Machine-learning estimates, not calculations

Ag3PSe4(010) on a BaAgP(0001) substrate / ML-predicted r2SCAN+rVV10 / interface separation energy 0.69 J/m2
LaOF(001) on a tetragonal ZrO2(001) substrate / ML-predicted r2SCAN+rVV10 / interface separation energy 1.87 J/m2
Pm-3m TmAu(100) on F-43m BN(100) / ML-predicted r2SCAN+rVV10 (remark: this method failed a lab check: work of separation) / interface separation energy 3.79 J/m2
CoSi2(111) on a CoF2(100) substrate / ML-predicted r2SCAN+rVV10 (remark: this method failed a lab check: work of separation) / interface separation energy 0.74 J/m2
Tc(10-10) on a ZnSnF6(11-20) substrate / ML-predicted r2SCAN+rVV10 (remark: this method failed a lab check: work of separation) / interface separation energy 1.14 J/m2
CoSn2(110) on a BaPd(010) substrate / ML-predicted r2SCAN+rVV10 / interface separation energy 1.56 J/m2
Al(001) on Sr-terminated SrHfO3(101) / ML-predicted r2SCAN+rVV10 (remark: this method failed a lab check: a work of adhesion's change between two substrates) / work of interfacial separation per unit area 1.08 J/m2
Lu(10-10) on a CuAl2(101) substrate / ML-predicted r2SCAN+rVV10 / interface separation energy 3.11 J/m2
F-43m SiC(100) on I-42d CuPN2(101) / ML-predicted r2SCAN+rVV10 / interface separation energy 3.46 J/m2
ZrRu(100) on a MgAl2O4(100) substrate / ML-predicted r2SCAN+rVV10 (remark: this method failed a lab check: work of separation) / interface separation energy 2.82 J/m2
AlGaAs2(001) [zincblende (100)] on a cubic PbTiO3(100) substrate / ML-predicted r2SCAN+rVV10 / interface separation energy 1.29 J/m2
ThNi2(10-11) on a Hf2S(0001) substrate / ML-predicted r2SCAN+rVV10 / interface separation energy 3.58 J/m2
Pt(111) on MgCO3(10−14) / ML-predicted r2SCAN+rVV10 (remark: this method failed a lab check: a work of adhesion's change between two substrates) / work of interfacial separation per unit area 0.57 J/m2
Rb2HgO2(101) on a BiOBr(001) substrate / ML-predicted r2SCAN+rVV10 / interface separation energy 0.21 J/m2
Ti3O(0001) on an YMg(111) substrate / ML-predicted r2SCAN+rVV10 / interface separation energy 2.94 J/m2
NiB(010) on a Ni3Sn4(001) substrate / ML-predicted r2SCAN+rVV10 / interface separation energy 2.67 J/m2
Pm-3n V3Sn(100) on Pm-3m YZn(110) / ML-predicted r2SCAN+rVV10 / interface separation energy 2.74 J/m2
Fm-3m Co(111) on P-3m1 MgI2(01-11) / ML-predicted r2SCAN+rVV10 (remark: this method failed a lab check: work of separation) / interface separation energy 0.86 J/m2
Al(111) on a TbNiSb(110) substrate / ML-predicted r2SCAN+rVV10 (remark: this method failed a lab check: work of separation) / interface separation energy 1.84 J/m2
HfC(100) on a TaAs(101) substrate / ML-predicted r2SCAN+rVV10 / interface separation energy 2.25 J/m2
LaSn3(110) on a KMgF3(100) substrate / ML-predicted r2SCAN+rVV10 (remark: this method failed a lab check: work of separation) / interface separation energy 0.62 J/m2
Pd(110) on a Ba2ZnAs2(110) substrate / ML-predicted r2SCAN+rVV10 (remark: this method failed a lab check: work of separation) / interface separation energy 2.24 J/m2
1T'-MoTe2(001) on a Cs2PbCl6(111) substrate / ML-predicted r2SCAN+rVV10 (remark: this method failed a lab check: work of separation) / interface separation energy 0.24 J/m2
Pmmn TaNi3(100) on P-3m1 Ag2BaS2(0001) / ML-predicted r2SCAN+rVV10 (remark: this method failed a lab check: work of separation) / interface separation energy 1.65 J/m2